Estimated by a model fitted to DFT

TaB2(0001) [P6/mmm] on CdS(10-10) [P63mc] by ML-predicted r²SCAN+rVV10 (remark: this method failed a lab check: work of separation) → W_sep 2.2 J/m²
TiAl3(101) [I4/mmm] on CaO2H2(0001) [P-3m1] by ML-predicted r²SCAN+rVV10 (remark: this method failed a lab check: work of separation) → W_sep 0.7 J/m²
P63/mmc Er(0001) on P4/mmm MnPt(101) by ML-predicted r²SCAN+rVV10 → W_sep 3.3 J/m²
Rh(111) on top of TiO2(001) (brookite structure) by ML-predicted r²SCAN+rVV10 (remark: this method failed a lab check: a work of adhesion's change between two substrates) → W_sep 1.5 J/m²
Imma MgB7(001) on P63mc AlN(10-10) by ML-predicted r²SCAN+rVV10 → W_sep 2.6 J/m²
Ni5Ge3(100) [C2] on PtSi(100) [Pnma] by ML-predicted r²SCAN+rVV10 → W_sep 3.5 J/m²
RuAl(100) [Pm-3m] on RbHoS2(0001) [R-3m] by ML-predicted r²SCAN+rVV10 (remark: this method failed a lab check: work of separation) → W_sep 0.5 J/m²
NdB6(111) [Pm-3m] on Se(10-10) [P3121] by ML-predicted r²SCAN+rVV10 (remark: this method failed a lab check: work of separation) → W_sep 1 J/m²
VP(10-10) [P63/mmc] on AlN(10-10) [P63mc] by ML-predicted r²SCAN+rVV10 (remark: this method failed a lab check: work of separation) → W_sep 1.3 J/m²
Mo3Si(100) [Pm-3n] on Fe(111) [Im-3m] by ML-predicted r²SCAN+rVV10 → W_sep 4.6 J/m²
TaO2(110) [P42/mnm] on Ti3Se4(11-20) [P63/m] by ML-predicted r²SCAN+rVV10 → W_sep 0.6 J/m²
F-43m YPtSb(110) on P21/m TiS3(10-1) by ML-predicted r²SCAN+rVV10 → W_sep 1.2 J/m²
NiAl(110) [Pm-3m] on Er(10-11) [P63/mmc] by ML-predicted r²SCAN+rVV10 → W_sep 2.9 J/m²
Im-3m Na(100) on Cmcm YGe3(001) by ML-predicted r²SCAN+rVV10 → W_sep 1.1 J/m²
P-3m1 Ta2C(0001) on Pnma Cr3C(011) by ML-predicted r²SCAN+rVV10 → W_sep 5.4 J/m²
Mg(0001) [P63/mmc] on Ag(111) [Fm-3m] by ML-predicted r²SCAN+rVV10 → W_sep 1.8 J/m²